Estimated by a model fitted to DFT

Calculations on the NbC(100)/CaI2(0001) interface with ML-estimated r²SCAN+rVV10 (remark: this method failed a lab check: work of separation) yield a separation work of 0.35 J/m2. With ML-estimated r²SCAN+rVV10, we obtain for Pnma LaScO3(100) on Pnma CaZrO3(100) a separation work of 3.06 J/m2. With ML-estimated r²SCAN+rVV10, we obtain for the TaN(10-11) [P-6m2]/Ba2Nb5O9(001) interface a separation work of 2.45 J/m2. With ML-estimated r²SCAN+rVV10, we obtain for the TaIr3(100)/YIr2(110) interface a separation work of 4.82 J/m2. With ML-estimated r²SCAN+rVV10, we obtain for the DyH2(111)/Ni2B(211) interface a separation work of 2.75 J/m2. With ML-estimated r²SCAN+rVV10, we obtain for the Mo2N(001)/SrIn2O4(001) interface (remark: this method failed a lab check: work of separation) a separation work of 2 J/m2. With ML-estimated r²SCAN+rVV10, we obtain for P-4m2 Si3Ge(210) [diamond structure (310)] on Pnma BeAl2O4(100) a separation work of 1.76 J/m2. With ML-estimated r²SCAN+rVV10, we obtain for P-3m1 La2O3(01-11) on Ia-3 Ho2O3(110) a separation work of 1.55 J/m2. Calculations on Sc(0001) on a TaN-terminated ε-Fe2N-type Ta2N(10−11) substrate with ML-estimated r²SCAN+rVV10 (remark: this method has passed no lab check, and failed one on pairs that react) yield an ideal work of separation (W_sep) of 3.48 J/m2. With ML-estimated r²SCAN+rVV10, we obtain for the MgAl2O4(110)/CaZrO3(100) interface a separation work of 2.79 J/m2. With ML-estimated r²SCAN+rVV10, we obtain for the Ag2ZnSiO4(010)/t-ZrO2(100) interface a separation work of 1.85 J/m2. With ML-estimated r²SCAN+rVV10, we obtain for the MnF2(110)/Na2Se(110) interface a separation work of 0.88 J/m2. With ML-estimated r²SCAN+rVV10, we obtain for the RhTe(10-10)/PtSi(101) interface a separation work of 1.17 J/m2. With ML-estimated r²SCAN+rVV10, we obtain for the Ti2InN(0001)/KErTe2(0001) interface (remark: this method failed a lab check: work of separation) a separation work of 0.41 J/m2. Calculations on Sc(0001) on an Y-terminated aluminium diboride-type YB2(0001) substrate with ML-estimated r²SCAN+rVV10 (remark: this method has passed no lab check, and failed one on pairs that react) yield an ideal work of separation (W_sep) of 2.28 J/m2. With ML-estimated r²SCAN+rVV10, we obtain for the BaMg2Bi2(0001)/tetragonal BaTiO3(100) interface a separation work of 1.35 J/m2.